1. Y2GeBr2 (space group R-3m): ML-r2SCAN+rVV10 and r2SCAN total integrated IR intensity 2040 km/mol
2. BiV<sub>2</sub>SbO<sub>8</sub> (space group C2): ML-r²SCAN total integrated IR intensity 15291 km/mol
3. Tl6Si2Te5Se6S2 (space group P2): ML-r2SCAN+rVV10 and r2SCAN total integrated IR intensity 4592 km/mol
4. Mg<sub>2</sub>NiIrO<sub>6</sub> (space group Fm-3m): ML-r2SCAN+U and HSE06 total integrated IR intensity 10285 km/mol
5. MgGa<sub>2</sub>SnN<sub>4</sub> (space group Pmn2<sub>1</sub>): ML-r²SCAN total integrated IR intensity 7286 km/mol
6. Rb3NiGe4 (space group Pmmn): ML-r²SCAN total integrated IR intensity 400 km/mol
7. La<sub>3</sub>NbO<sub>7</sub> (space group P-1): ML-r²SCAN total integrated IR intensity 14948 km/mol
8. RbNiH<sub>3</sub> (space group Pm-3m): ML-r2SCAN+U and HSE06 total integrated IR intensity 5867 km/mol
9. Cu3Sc7O19 (space group Pm): ML-r²SCAN total integrated IR intensity 22287 km/mol
10. Cu<sub>5</sub>Sc<sub>3</sub>In<sub>2</sub>O<sub>10</sub> (space group P2<sub>1</sub>/c): ML-r²SCAN total integrated IR intensity 12651 km/mol
11. RbNaLaNbO5 (space group C2/c): ML-r²SCAN total integrated IR intensity 6625 km/mol
12. Tb2(CN2)3 (space group R-3c): ML-r²SCAN total integrated IR intensity 17890 km/mol
13. CsSc<sub>5</sub>S<sub>8</sub> (space group C2/m): ML-r²SCAN total integrated IR intensity 8863 km/mol
14. PdCeTaO₆ (space group P4₂nm, No. 102): ML-r2SCAN+U and HSE06 total integrated IR intensity 13494 km/mol
15. CaAgInF<sub>6</sub> (space group P4<sub>2</sub>nm): ML-r²SCAN total integrated IR intensity 2009 km/mol
16. CsNaS (space group P4/nmm): ML-r2SCAN+rVV10 and r2SCAN total integrated IR intensity 616 km/mol
17. Ga<sub>4</sub>SbP<sub>3</sub> (space group P6<sub>3</sub>mc): ML-r2SCAN+rVV10 and r2SCAN total integrated IR intensity 2293 km/mol
18. calcium metaantimonate (space group Pcca): ML-r2SCAN+U and HSE06 total integrated IR intensity 5915 km/mol
19. Ba<sub>3</sub>HfSF<sub>8</sub> (space group P2<sub>1</sub>): ML-r²SCAN total integrated IR intensity 3661 km/mol
20. BaNd<sub>2</sub>MgAu<sub>4</sub>Se<sub>2</sub>S<sub>6</sub> (space group P1): ML-r2SCAN+rVV10 and r2SCAN total integrated IR intensity 3760 km/mol
21. ScSiSe3 (space group P-31m): ML-r2SCAN+rVV10 and r2SCAN total integrated IR intensity 1838 km/mol
22. Ba<sub>2</sub>Co(BO<sub>3</sub>)<sub>2</sub> (space group C2/m): ML-PBEsol+U total integrated IR intensity 8468 km/mol
23. YAg(SeO<sub>4</sub>)<sub>2</sub> (space group P2<sub>1</sub>/m): ML-r²SCAN total integrated IR intensity 5867 km/mol
24. Sr2MgBiSb (space group Cmc21): ML-r2SCAN+rVV10 and r2SCAN total integrated IR intensity 1008 km/mol
25. Mg<sub>2</sub>AlTaO<sub>6</sub> (space group P-1): ML-r²SCAN total integrated IR intensity 9151 km/mol
26. Cd4OBr6 (space group P42/nmc): ML-r²SCAN total integrated IR intensity 2193 km/mol
27. AgScSe<sub>2</sub> (space group P-3m1): ML-r2SCAN+rVV10 and r2SCAN total integrated IR intensity 1613 km/mol
28. Ca<sub>3</sub>Al<sub>2</sub>P<sub>4</sub> (space group C2/c): ML-r²SCAN total integrated IR intensity 5661 km/mol
29. Ba3YScO6 (space group I212121): ML-r²SCAN total integrated IR intensity 9304 km/mol
30. CePu<sub>3</sub>Si<sub>4</sub>Te<sub>12</sub> (space group P-3): ML-r2SCAN+rVV10 and r2SCAN total integrated IR intensity 3495 km/mol
31. Ga<sub>2</sub>SeS<sub>2</sub> (space group I4<sub>1</sub>md): ML-r²SCAN total integrated IR intensity 1315 km/mol
32. TlAgBi<sub>2</sub>SnS<sub>5</sub> (space group R3m): ML-r2SCAN+rVV10 and r2SCAN total integrated IR intensity 7405 km/mol